Estimated by a model fitted to DFT

ML-hybrid DFT (HSE06) run on monoclinic hafnium(IV) oxide in P2₁/c, Ti_Hf–Kᵢ finished: binding energy (positive if they attract) (Ti_Hf(-2) + K_i(+1) → Ti_Hf–K_i(-1)) = 1.14 eV